{"compound": "InAlSb (In fraction 0.1875)/AlAsSb (Sb fraction 0.875) heterojunction, coherently strained to (110)-oriented InP", "method": "ML-HSE06+SOC", "remark": "this method failed a lab check", "electron barrier from the first layer into the second [eV]": 0.07}
{"compound": "AlAsP (P fraction 0.3125)/MgS heterojunction, coherently strained to (001)-oriented ZnSe0.9375Te0.0625", "method": "ML-HSE06+SOC", "remark": "this method failed a lab check", "electron barrier from the first layer into the second [eV]": 0.38}
{"compound": "InGaAs (In fraction 0.9375)/InGaAs (In fraction 0.625) heterojunction, coherently strained to (001)-oriented In0.9375Ga0.0625P", "method": "ML-HSE06+SOC", "remark": "this method failed a lab check", "electron barrier from the first layer into the second [eV]": 0.10}
{"compound": "InGaAs (In fraction 0.125)/InGaP (In fraction 0.3125) heterojunction, coherently strained to (001)-oriented GaAs0.875Sb0.125", "method": "ML-HSE06+SOC", "remark": "this method failed a lab check", "electron barrier from the first layer into the second [eV]": 0.41}
{"compound": "InGaAs (In fraction 0.9375)/Al0.5625Ga0.4375As0.3125Sb0.6875 heterojunction, coherently strained to (001)-oriented GaSb", "method": "ML-HSE06+SOC", "remark": "this method failed a lab check", "electron barrier from the first layer into the second [eV]": 1.15}
{"compound": "InAs0.125P0.875/AlP0.25Sb0.75 on InP(001)", "method": "ML-HSE06+SOC", "remark": "this method failed a lab check", "electron barrier from the first layer into the second [eV]": 0.61}
{"compound": "In0.9375Al0.0625As0.875P0.125/Cd0.1875Mg0.8125S0.4375Se0.5625 heterojunction, coherently strained to (001)-oriented InP", "method": "ML-HSE06+SOC", "remark": "this method failed a lab check", "electron barrier from the first layer into the second [eV]": 0.87}
{"compound": "MgSSe (Se fraction 0.8125)/GaAsSb (Sb fraction 0.375) heterojunction, coherently strained to (001)-oriented InP", "method": "ML-HSE06+SOC", "remark": "this method failed a lab check", "electron barrier from the first layer into the second [eV]": -0.61}
{"compound": "GaAs/In0.75Ga0.25As0.375P0.625 heterojunction, coherently strained to (001)-oriented InP", "method": "ML-HSE06+SOC", "remark": "this method failed a lab check", "electron barrier from the first layer into the second [eV]": -0.04}
{"compound": "In0.25Al0.4375Ga0.3125N/GaN heterojunction, coherently strained to (0001)-oriented ZnO", "method": "ML-HSE06+SOC", "remark": "this method failed a lab check", "electron barrier from the first layer into the second [eV]": 0.13}
{"compound": "MgS/AlAsP (P fraction 0.1875) heterojunction, coherently strained to (001)-oriented GaAs0.3125P0.6875", "method": "ML-HSE06+SOC", "remark": "this method failed a lab check", "electron barrier from the first layer into the second [eV]": -0.36}
{"compound": "Hg0.5Zn0.5Te/In0.4375Al0.5625Sb on In0.5625Ga0.4375Sb(110)", "method": "ML-HSE06+SOC", "remark": "this method failed a lab check", "electron barrier from the first layer into the second [eV]": 0.63}
{"compound": "InGaAs (In fraction 0.5)/InAs heterojunction, coherently strained to (001)-oriented InAs", "method": "ML-HSE06+SOC", "remark": "this method failed a lab check", "electron barrier from the first layer into the second [eV]": -0.09}
{"compound": "Al0.625Ga0.375Sb/In0.5Al0.5Sb on InAs(001)", "method": "ML-HSE06+SOC", "remark": "this method failed a lab check", "electron barrier from the first layer into the second [eV]": -0.08}
{"compound": "GaAsSb (Sb fraction 0.625)/ZnSeTe (Te fraction 0.5) heterojunction, coherently strained to (110)-oriented AlSb", "method": "ML-HSE06+SOC", "remark": "this method failed a lab check", "electron barrier from the first layer into the second [eV]": 0.47}
{"compound": "In0.25Al0.3125Ga0.4375N/AlGaN (Al fraction 0.6875) heterojunction, coherently strained to (10−10)-oriented GaN", "method": "ML-HSE06+SOC", "remark": "this method failed a lab check", "electron barrier from the first layer into the second [eV]": 0.99}
{"compound": "InAlN (In fraction 0.25)/AlGaN (Al fraction 0.0625) heterojunction, coherently strained to (0001)-oriented AlN", "method": "ML-HSE06+SOC", "remark": "this method failed a lab check", "electron barrier from the first layer into the second [eV]": 0.12}
{"compound": "GaAsP (P fraction 0.8125)/InAlAs (In fraction 0.3125) heterojunction, coherently strained to (001)-oriented GaAs", "method": "ML-HSE06+SOC", "remark": "this method failed a lab check", "electron barrier from the first layer into the second [eV]": 0.09}
{"compound": "InGaAs (In fraction 0.9375)/InGaAs (In fraction 0.5) heterojunction, coherently strained to (110)-oriented GaAs0.375Sb0.625", "method": "ML-HSE06+SOC", "remark": "this method failed a lab check", "electron barrier from the first layer into the second [eV]": 0.03}
{"compound": "ZnCdS (Zn fraction 0.4375)/In0.1875Ga0.8125As0.5P0.5 heterojunction, coherently strained to (001)-oriented InP", "method": "ML-HSE06+SOC", "remark": "this method failed a lab check", "electron barrier from the first layer into the second [eV]": 0.06}
{"compound": "AlGaAs (Al fraction 0.0625)/Hg0.125Zn0.875S0.125Se0.875 heterojunction, coherently strained to (110)-oriented AlAs", "method": "ML-HSE06+SOC", "remark": "this method failed a lab check", "electron barrier from the first layer into the second [eV]": -0.20}
{"compound": "In0.0625Al0.9375As/CdSe on GaAs(001)", "method": "ML-HSE06+SOC", "remark": "this method failed a lab check", "electron barrier from the first layer into the second [eV]": -0.92}
{"compound": "In0.4375Ga0.5625As/In0.3125Al0.6875P on AlSb(001)", "method": "ML-HSE06+SOC", "remark": "this method failed a lab check", "electron barrier from the first layer into the second [eV]": 0.61}
{"compound": "InGaAs (In fraction 0.875)/In0.1875Al0.3125Ga0.5As heterojunction, coherently strained to (001)-oriented Al0.75Ga0.25P", "method": "ML-HSE06+SOC", "remark": "this method failed a lab check", "electron barrier from the first layer into the second [eV]": 0.71}